Surrogate-model predictions for possibly hypothetical materials (not simulated directly).

When In (101)/RhSi (001) is calculated with ML-r2SCAN+rVV10 (remark: this method failed a lab check), the contact angle is 0 °.